Surrogate-model predictions

{"formula": "zinc blende ZnSe", "case": "N_Se–Coᵢ pair", "xc": "ML-estimated HSE", "binding energy (positive if they attract) (N_Se(-1) + Co_i(+2) → N_Se–Co_i(+1)) [eV]": 1.28}
{"formula": "hexagonal GaN", "case": "C_Ga–Mo_Ga pair", "xc": "surrogate HSE", "remark": "shallow levels aren't counted", "transition level above valence band (+2/+1) [eV]": 2.22}
{"formula": "theta-Al₂O₃", "sg": "C2/m", "case": "N_O–Mnᵢ pair", "xc": "estimated HSE", "remark": "shallow levels aren't counted", "transition level below conduction band (+2/+1) [eV]": 4.39}
{"formula": "fluorite-type NiSi₂", "case": "arsenic–vacancy pair moving on the nickel sublattice", "xc": "surrogate r²SCAN", "migration barrier [eV]": 3.06}
{"formula": "3C-SiC", "sg": "F4̄3m", "case": "v_C–Mnᵢ pair", "xc": "estimated HSE", "binding energy (positive if they attract) (Fermi level at mid-gap) [eV]": 1.59}
{"formula": "CaF2", "sg": "Fm-3m", "case": "Co migration by the interstitial mechanism, fluorite-type, charge +3", "xc": "surrogate HSE", "migration barrier [eV]": 2.49}
{"formula": "In2O3", "sg": "Ia-3", "case": "Re migration by the interstitial mechanism, bixbyite, charge +1", "xc": "ML-predicted r²SCAN", "migration barrier [eV]": 1.99}
{"formula": "ordered zinc blende InGaAs₂", "case": "Biᵢ diffusion, q=+3", "xc": "ML-HSE", "migration barrier [eV]": 1.3}